| compound | symmetry | system | functional | result |
|---|---|---|---|---|
| hexagonal LaPt4Ga6 | P-6m2, no. 187 | - | ML-r²SCAN | interband ε2 (5 eV) 8.02 |
| triclinic K4Ti5O12 | P1, no. 1 | at 300 K | ML-r²SCAN | median speed (heat carriers) 2.46 km/s |